compound & method & remark & ΔEf [eV per atom] \\
\hline
amorphous Si53Al47 oxynitride with 35% N & ML-DFT (r2SCAN) & a learned potential made the glass & -2.3 \\
melt-quenched amorphous La2O3-SiO2-Y2O3 (37 mol% La2O3 and 8 mol% Y2O3, balance SiO2) & ML-DFT (r2SCAN) & a learned potential made the glass & -3.5 \\
melt-quenched amorphous Si0.97Al0.03O1.37N0.41 & ML-DFT (r2SCAN) & a learned potential made the glass & -2.4 \\
amorphous Ge11As16Si6Se67 & ML-r2SCAN+D3 & a learned potential made the glass & -0.1 \\
melt-quenched amorphous S91Sb7Ge2 & ML-r2SCAN+D3 & a learned potential made the glass & 0.0 \\
melt-quenched amorphous Se74Ge14Sb12 & ML-r2SCAN+D3 & a learned potential made the glass & -0.1 \\
melt-quenched amorphous Se42Ge27Sb26Te5 & ML-r2SCAN+D3 & a learned potential made the glass & -0.1 \\
amorphous S83Sc15Al2 oxide & ML-DFT (r2SCAN) & a learned potential made the glass & -2.3 \\
melt-quenched amorphous Si0.53Al0.47O1.03N0.49 & ML-DFT (r2SCAN) & a learned potential made the glass & -2.3 \\
amorphous Si54Mg38Ti8 oxynitride with 28% N & ML-DFT (r2SCAN) & a learned potential made the glass & -2.4 \\
melt-quenched amorphous SiO2-HfO2-Al2O3 (24.6 mol% HfO2 and 11.7 mol% Al2O3, balance SiO2) & ML-DFT (r2SCAN) & a learned potential made the glass & -3.0 \\
melt-quenched amorphous Se56S37Ge7 & ML-r2SCAN+D3 & a learned potential made the glass & 0.0 \\
melt-quenched amorphous Y0.55Si0.45O1.32N0.27 & ML-DFT (r2SCAN) & a learned potential made the glass & -3.1 \\
melt-quenched amorphous Te63Sb24Ge13 & ML-r2SCAN+D3 & a learned potential made the glass & 0.0 \\
melt-quenched amorphous Si0.54Al0.26Y0.2O1.31N0.31 & ML-DFT (r2SCAN) & a learned potential made the glass & -2.7 \\
amorphous Ti48Si40Sc12 oxide & ML-DFT (r2SCAN) & a learned potential made the glass & -3.0 \\